Estimates, from a fitted model

Yes — the room-temperature ML-estimated stiffness coefficient C44 of BiS (bismuth monosulfide) is 21.6 GPa.
Yes — the room-temperature ML-estimated stiffness coefficient C44 of Ag2.6Mo0.4 is 34.6 GPa.